Values estimated by a neural network for known or invented materials (not simulated directly).

Pt4SeS3 in I-42m by ML-G0W0 with spin-orbit coupling => predicted electronic band gap 1.2 eV
Mg6CO8 in Cmmm by ML-HSE06 hybrid DFT => predicted electronic band gap 6.3 eV
Nb3PtN in Cmcm by ML-HSE06 hybrid DFT => predicted electronic band gap 0.0 eV
SrPb2(BO3)2 in P-3 by ML-HSE06 with spin-orbit coupling => predicted electronic band gap 4.2 eV
Tm8S9 in Cccm by ML-HSE06 hybrid DFT (remark: 4f levels left out) => predicted electronic band gap 0.0 eV
Ca2HfIrO6 in P2_1/c by ML-HSE06 hybrid DFT => predicted electronic band gap 1.2 eV
YTi2Si2 in I4/mmm by ML-HSE06 hybrid DFT => predicted electronic band gap 0.0 eV
VGeMoF12 in Cmcm by ML-HSE06 hybrid DFT => predicted electronic band gap 2.5 eV
Gd3In5 in Cmcm by ML-HSE06 hybrid DFT => predicted electronic band gap 0.0 eV
K3AlSi4 in Pnma by ML-HSE06 hybrid DFT => predicted electronic band gap 1.6 eV
CaAg5NbO6 in P-31c by ML-HSE06 hybrid DFT => predicted electronic band gap 2.0 eV
CdPSb in P-1 by ML-HSE06 hybrid DFT => predicted electronic band gap 0.0 eV